Surrogate-model predictions for materials that may not exist (not first-principles results).

cubic Ti (space group Im-3m), dilute Mn solute / ML-r²SCAN / enthalpy of solution from the pure element: -0.11 eV
Ca (space group P63/mmc), dilute Zr solute / ML-r²SCAN / enthalpy of solution from the pure element: 1.05 eV
Al (space group Fm-3m), dilute Cu solute / ML-r²SCAN / enthalpy of solution from the pure element: -0.09 eV
Mn (space group P63/mmc), dilute Sc solute / ML-r²SCAN / enthalpy of solution from the pure element: 0.04 eV
rhombohedral Sb (space group R-3m), dilute Ti solute / ML-r2SCAN+rVV10 / enthalpy of solution from the pure element: 0.70 eV
Rh (space group Fm-3m), dilute Ag solute / ML-r²SCAN / enthalpy of solution from the pure element: 1.13 eV
body-centered cubic Ni, dilute Bi solute / ML-r²SCAN / enthalpy of solution from the pure element: 1.87 eV